{"compound": "amorphous Fe82Ti5P13 alloy (at.%)", "method": "ML-DFT-r2SCAN", "remark": "a learned potential made the glass", "gravimetric density [g/cc]": 7.14}
{"compound": "a-Hf0.67Mg0.24Zr0.09O1.051N0.472", "method": "ML-r2SCAN+rVV10", "remark": "a learned potential made the glass", "gravimetric density [g/cc]": 8.26}
{"compound": "a-Hf33Ge41Te26 (at.%)", "method": "ML-r2SCAN+rVV10", "remark": "a learned potential made the glass", "gravimetric density [g/cc]": 8.60}
{"compound": "a-Ga10Ge5Se85 (at.%)", "method": "ML-r2SCAN+rVV10", "remark": "a learned potential made the glass", "gravimetric density [g/cc]": 4.32}
{"compound": "a-(Sc2O3)0.493(SiO2)0.507", "method": "ML-r2SCAN+rVV10", "remark": "a learned potential made the glass", "gravimetric density [g/cc]": 3.31}
{"compound": "a-(SiO2)0.718(B2O3)0.244(Li2O)0.038", "method": "ML-r2SCAN+rVV10", "remark": "a learned potential made the glass", "gravimetric density [g/cc]": 2.08}
{"compound": "a-(ZrO2)0.49(CaO)0.46(ZnO)0.05", "method": "ML-r2SCAN+rVV10", "remark": "a learned potential made the glass", "gravimetric density [g/cc]": 4.34}
{"compound": "amorphous Co93Ni7 alloy (at.%)", "method": "ML-DFT-r2SCAN", "remark": "a learned potential made the glass", "gravimetric density [g/cc]": 8.88}